These calculated values have been blurred a little, so none is exact

approximate HSE06 run on monoclinic HfO2, Al atom occupying a Hf site paired with a Si_Hf substitution finished: 0/-1 level relative to the VBM = 0.9 eV